Surrogate-model predictions for materials that may not exist (not simulated directly).

Q: What does ML-r²SCAN give for CoIr2Pd (space group R3m)?
A: The plasma frequency is 6.3 eV.

Q: What does ML-r²SCAN give for the LaSi/O-terminated diamond (001) interface?
A: The interfacial energy is -4.8 J/m^2.

Task: estimate the ML-r²SCAN+rVV10 result for the hexagonal Zr₅Si₃ (101̄0)/tetragonal Ba₂ZrO₄ (001) interface (remark: this method failed a lab check).
Answer: work of separation (WoS) 1.5 J/m^2

Q: What does ML-r²SCAN give for the (001) face of FeOs₄ (space group P4/mmm)?
A: The WF is 4.6 eV.

Task: estimate the ML-GGA-PBEsol result for Fe₁₆CoNi₄Ge₃ (space group C2/m).
Answer: shear modulus G 83 GPa

Task: estimate the ML-HSE result for the (130) face of Rb₂SrLa₂HgO₈ (space group C2) (from the bulk band edges).
Answer: IP 4.8 eV

Q: What does ML-r²SCAN give for the (0001) face of Eu₅Ta₄O₁₅ (space group P3̄m1)?
A: The IP is 2.1 eV.

Task: estimate the ML-r²SCAN+rVV10 result for amorphous Si85Co15 oxynitride with 76% N (remark: a learned potential made the glass).
Answer: elastic modulus 205 GPa

Task: estimate the ML-r²SCAN result for Sc₂MgB₆ (space group R3̄m).
Answer: predicted E_gap 0.0 eV

Q: What does ML-r²SCAN with HSE06 band edges give for a P substitutional on Si in Ba₂CaSi₂O₇ (space group C2/c) (Δμ at the growth limit of lowest defect ΔHf) (remark: further charges may be stable)?
A: The defect formation energy with EF halfway between the VBM and CBM is -0.2 eV.

Q: What does ML-r²SCAN give for Rh on AlGaN2(000-1)?
A: The interfacial energy is 1.4 J/m^2.

Q: What does ML-r²SCAN give for NbFe7Ni16 (space group Im-3m)?
A: The heat of formation is -0.1 eV/atom.

Q: What does ML-r²SCAN+U and HSE06 give for Ce2CdO2Se2 (space group P42/nmc)?
A: The static relative permittivity is 22.

Q: What does ML-r²SCAN with HSE06 band edges give for YCu2 on Si(001) (remark: this method failed a lab check)?
A: The electron barrier height is 0.2 eV.

Task: estimate the ML-r²SCAN result for Yb3Hf2Sc6H24 (space group P1).
Answer: intrinsic resistivity at 300 K 64 uOhm cm

Task: estimate the ML-r²SCAN+rVV10 with HSE06 band edges result for Pnma LaScO3(001) on C2/c BiVO4(11-1).
Answer: VBO (LaScO₃ − BiVO₄) -0.1 eV